| Crystal | Space group | Method | Debye characteristic temperature from the first moment of the phonon spectrum [K] |
|---|---|---|---|
| cubic CuRh4Hf5 | Im-3m, no. 229 | ML-r2SCAN meta-GGA | 224 |